Learned estimates of DFT results for real and hypothetical materials (not simulated directly).

YHo4Ga12NiIr3 [P-4m2] was studied in ML-DFT-r2SCAN, where its density of states at the Fermi level equals 0.385 per eV per atom.

Within ML-DFT-r2SCAN, Ru₃V [P2₁/m, No. 11] is found to have a density of states at the Fermi level of 0.88 per eV per atom.

Within ML-DFT-r2SCAN, Cu3Zn2Al [P-3m1] is found to have a density of states at the Fermi level of 0.204 per eV per atom.

In₈Fe₄Cu₆AgIr₈ [P-3m1, No. 164] was studied in ML-DFT-r2SCAN, where its density of states at the Fermi level equals 0.344 per eV per atom.

NbPd₂Pt₂ [C2/m, No. 12] was studied in ML-DFT-r2SCAN, where its density of states at the Fermi level equals 0.680 per eV per atom.

Ho₄BaOs [F-43m, No. 216] was studied in ML-DFT-r2SCAN, where its density of states at the Fermi level equals 0.84 per eV per atom.

Within ML-DFT-r2SCAN, ScTi₂PdC [P4/mmm, No. 123] is found to have a density of states at the Fermi level of 0.633 per eV per atom.

Within ML-DFT-r2SCAN, Hf₇Sc₈In₇Ir₇Rh₃ [P-43m, No. 215] is found to have a density of states at the Fermi level of 0.528 per eV per atom.

CaOSn2 [Fm-3m] was studied in ML-DFT-r2SCAN, where its density of states at the Fermi level equals 0.279 per eV per atom.

ZrAu5Mg2 [Pbam] was studied in ML-DFT-r2SCAN, where its density of states at the Fermi level equals 0.366 per eV per atom.

Within ML-DFT-r2SCAN, Hf8Mg10V4Fe4Co [C2/m] is found to have a density of states at the Fermi level of 0.647 per eV per atom.

SrLaAg [Pmma, No. 51] was studied in ML-DFT-r2SCAN, where its density of states at the Fermi level equals 0.98 per eV per atom.

Within ML-DFT-r2SCAN, Hf₄InC₂Bi [P-6m2, No. 187] is found to have a density of states at the Fermi level of 0.300 per eV per atom.

Within ML-r2SCAN+rVV10, Y6Bi3SbAs2 [C2/m] is found to have a density of states at the Fermi level of 0.127 per eV per atom.

Y3HfIn4 [P4/mmm] was studied in ML-DFT-r2SCAN, where its density of states at the Fermi level equals 0.488 per eV per atom.

Within ML-DFT-r2SCAN, Ti5InSn3Au2Se14 [Cmcm] is found to have a density of states at the Fermi level of 0.261 per eV per atom.